compound	functional	remark	electron barrier [eV]
film of Au5Sn on GaN(000-1)	ML-r2SCAN with HSE06 band edges	this method failed a lab check	1.48
film of PtGe on c-BN(001)	ML-r2SCAN with HSE06 band edges	this method failed a lab check	3.26
film of HfGe on AlSb(001)	ML-r2SCAN with HSE06 band edges	this method failed a lab check	0.89
film of Y5Ge3 on ZnO(000-1)	ML-r2SCAN with HSE06 band edges	this method failed a lab check	0.01
film of Rh3Te2 on BeTe(001)	ML-r2SCAN with HSE06 band edges	this method failed a lab check	2.24
film of Hf5Sn3 on Cd2SeTe(001)	ML-r2SCAN with HSE06 band edges	this method failed a lab check	-0.10
film of NbB on ZnTe(110)	ML-r2SCAN with HSE06 band edges	this method failed a lab check	1.00
film of Zr3Ga2 on 4H-SiC(000-1)	ML-r2SCAN with HSE06 band edges	this method failed a lab check	1.37
Ti5Ge3 on β-Ga2O3(001)	ML-r2SCAN with HSE06 band edges	this method failed a lab check	-0.03
Zr5Ge3 on Si(110), with segregated Cl	ML-r2SCAN with HSE06 band edges	this method failed a lab check	0.34
film of LaNi3 on Si(001)	ML-r2SCAN with HSE06 band edges	this method failed a lab check	0.30
film of Nb2Se on AlGaN2(0001)	ML-r2SCAN with HSE06 band edges	this method failed a lab check	0.98
film of ScAs on ZnO(10-10)	ML-r2SCAN with HSE06 band edges	this method failed a lab check	-0.16
film of La4Rh3 on 3C-SiC(001)	ML-r2SCAN with HSE06 band edges	this method failed a lab check	0.53
film of CuAl2 on O-terminated diamond(001)	ML-r2SCAN with HSE06 band edges	this method failed a lab check	3.11
film of Sc3In on diamond(001)	ML-r2SCAN with HSE06 band edges	this method failed a lab check	3.93